HfIr₃ contact on Si(111) by ML-DFT-r2SCAN => interface energy -0.1 J/m²
RuAl on Si(110), with segregated Sc by ML-DFT-r2SCAN => interface energy -0.4 J/m²